Neural-network predictions (not simulated directly)

## triclinic Al2B3O8H [P1, No. 1]
ML-r2SCAN results
direction-averaged phonon thermal conductivity of the isotopically pure crystal at 300 K from the Boltzmann transport equation with r2SCAN: 11 W m-1 K-1

## orthorhombic BiSbSeBr [Pbcn, No. 60], at 300 kelvin
ML-r2SCAN+rVV10 results
lattice thermal conductivity κ_pure of isotopically pure material: 1.1 W m-1 K-1

## monoclinic VCsO3 [P2_1/c, No. 14], temperature: 300
ML-r2SCAN results
direction-averaged phonon thermal conductivity of the isotopically pure crystal at 300 K from the Boltzmann transport equation with r2SCAN: 0.7 W m-1 K-1

## Mn2TlCr4Cd2CuS12 [P-4m2], at 300 K
ML-r2SCAN results
lattice thermal conductivity κ_pure of isotopically pure material: 2.4 W m-1 K-1

## monoclinic HfInLiTeSe6 [Cm, No. 8]
ML-r2SCAN+rVV10 results
direction-averaged phonon thermal conductivity of the isotopically pure crystal at 300 K from the Boltzmann transport equation with r2SCAN: 1.6 W m-1 K-1

## monoclinic Sb3Te2P3Ru2O24 [C2, No. 5], at 300 kelvin
ML-r2SCAN results
lattice thermal conductivity κ_pure of isotopically pure material: 2.5 W m-1 K-1

## YS2 [Pnma]
ML-r2SCAN results
direction-averaged phonon thermal conductivity of the isotopically pure crystal at 300 K from the Boltzmann transport equation with r2SCAN: 3.0 W m-1 K-1

## monoclinic PaLa2Rb2S6 [C2/m, No. 12], temperature: 300
ML-r2SCAN+rVV10 results
direction-averaged phonon thermal conductivity of the isotopically pure crystal at 300 K from the Boltzmann transport equation with r2SCAN: 1.9 W m-1 K-1